None of the values below was calculated or measured; each is a machine-learned estimate of what the named method would yield. Some random noise has been added.

The ML-predicted r2SCAN prediction for the relaxed work of adhesion of V-ended 211 MAX-type V2AlC(0001) covered first with 11.3 atoms of P per square nanometre and then with V(110) (remark: not checked against measurements) is 4.5 J/m².
According to ML-predicted r2SCAN+rVV10, the relaxed adhesion energy (work per area to split the interface, minimized over which surface keeps the impurity) for rock salt-type MgO(001) coated with Ta(110), with 9.9e14 atoms/cm² of O at the boundary (remark: this method failed a lab check: a work of adhesion's change between two substrates) equals 0.2 J/m².
For the film-substrate work of separation (including relaxation, with the impurity remaining on the surface where it is more stable) of an overlayer of Na(110) on rock salt-type TaN(001) with B at a dose of 7.8e14 cm^-2 at the buried interface (remark: not checked against measurements), ML-predicted r2SCAN yields 1.4 J/m2.
As for an interface holding an amount of N equivalent to 1/4 ML between In(101) and caesium chloride-type RuSi(110) (remark: this method has passed no lab check, and failed one on pairs that react), the separation energy per unit area (after relaxation, impurity kept on the side that minimizes the energy) with ML-predicted r2SCAN+rVV10 comes out at 1.50 J/m2.
With exchange and correlation described by ML-predicted r2SCAN+rVV10, the relaxed interfacial work of separation for a film of Ba(110) on β-NaFeO2-type MgSiN2(100) with H at 1.33 monolayer coverage at the interface (remark: this method failed its lab check) is about 1.6 J/m².
The relaxed work of separation (cost per unit area of detaching the film, with the impurity on the more favourable face) that ML-predicted r2SCAN+rVV10 assigns to TiN(001) on HfC(001) (rock salt structure) with 9.3e14 B atoms per square centimetre trapped beneath the film (remark: this method has passed no lab check, and failed one on pairs that react) is 2.15 J/m².
ML-predicted r2SCAN+rVV10 relaxed separation energy per unit area for the Co(0001)/Y2SiO5(-111) (X2 oxyorthosilicate structure) interface after the addition of a sheet density of 7.9e14 B atoms per cm² (remark: this method failed a lab check: a work of adhesion's change between two substrates): about 2.3 J/m2.
ML-predicted r2SCAN+rVV10 predicts the work of separation (relaxed separated slabs minus the joined interface, per unit area, with the impurity on its preferred side) for Al(111) on Ti-ended aluminium diboride-type TiB2(0001) with N at 9.0 atoms per nm² where the two meet (remark: this method has passed no lab check, and failed one on pairs that react) to be about 2.79 J/m2.
Note that the ML-predicted r2SCAN+rVV10 interfacial work of separation (both surfaces relaxed, impurity retained by the one that binds it more strongly) for the W(110)/C-ended W2C(110) (ζ-Fe2N structure) interface after the addition of Mg at a dose of 3.8e14 cm^-2 (remark: this method has passed no lab check, and failed one on pairs that react) is 3.2 J/m².
